| crystal | space group | case | method | remark | result |
|---|---|---|---|---|---|
| Ag3H34C29N8Cl3 | R-3m | - | ML-r²SCAN+rVV10 | - | shear modulus 6.1 GPa |
| Ru2Bi2Sc6O13 | P21/m | - | ML-r2SCAN | - | ω_p 1.74 eV |
| amorphous As81Sc19 oxide | - | - | an ML model of a learned potential | - | density ρ 3.55 g/cm³ |
| ZrPd3 on BAs(001) | - | - | ML-r²SCAN with HSE06 band edges | this method failed a lab check | Schottky barrier Φ_n 1.35 eV |
| HfMn | Pm-3m | - | ML-r²SCAN, from the Fermi surface | - | average plasma frequency ω_p 5.21 eV |
| Te19.6Nb10.4Zr1.6O68.4 glass | - | - | ML-r²SCAN+rVV10 | a learned potential made the glass | ΔE_form -1.85 eV per atom |
| TaAg3S4 | I-42m | - | ML-r2SCAN | - | high-frequency dielectric constant ε_∞ (r2SCAN) 6.43 |
| Be3MgCa4C8O24 | Cmm2 | - | ML-r2SCAN | - | high-frequency dielectric constant ε_∞ (r2SCAN) 2.65 |
| Pt solute in Al at 700 K | - | - | ML-r2SCAN | - | Gibbs free energy of grain boundary segregation -0.56 eV |
| Rh2CoBi | Fm-3m | - | ML-r2SCAN | - | ω_p 4.07 eV |
| nickel ditelluride/ML platinum diselenide contact | - | - | ML-r²SCAN+rVV10 with HSE06 band edges | this method failed a lab check | Schottky barrier Φ_n 0.68 eV |
| Ir2CoLa8 | C2/m | - | ML-r2SCAN | - | K_0 30.1 GPa |
| Ir14SnGa2In4Mg5 | P-6m2 | (0001) slab | ML-RPBE | - | E_ads(O) from RPBE 0.26 eV |
| LaRaON | Pca21 | N vacancy defect (VN) | ML-DD-RSH-CAM | further charges may be stable | (+1/0) thermodynamic transition level above the valence band edge 2.56 eV |
| In34.7Sn2.8Ga2O60.6 glass | - | - | ML-r2SCAN | a learned potential made the glass | low-frequency dielectric constant 15.9 |
| In3AuAg5 | P63/mcm | (10-11) slab | ML-r2SCAN | - | work function 4.30 eV |
| KCu4P3O12 | P-1 | - | ML-r²SCAN+U | - | predicted energy gap 2.04 eV |
| TaPb15Te24 | P1 | Te-on-Ta antisite (TeTa) | ML-HSE06 | further charges may be stable | (0/−1) thermodynamic transition level above the valence band edge 0.42 eV |
| La3AlCrS7 | P21 | (021) surface, from the bulk band edges | ML-r2SCAN | - | ionization potential (IP) 4.36 eV |
| SrSc4Al5 | P4/mmm | neutral Sc vacancy, Sc-rich | ML-r2SCAN | - | defect formation energy 1.33 eV |
| Lu6Rh2BO | Fm-3m | - | ML-r2SCAN | - | shear modulus 50 GPa |
| Sc3Ga2AuO8 | P-1 | (-112) surface | ML-RPBE | - | E_ads(Cl) from RPBE -0.07 eV |
| Ni2MgSi2 | P4/mbm | - | ML-r2SCAN | - | ω_p 4.52 eV |
| ordered Hf1.5Zr0.5Cu | Cmmm | - | ML-r2SCAN | - | ΔH_f -0.07 eV per atom |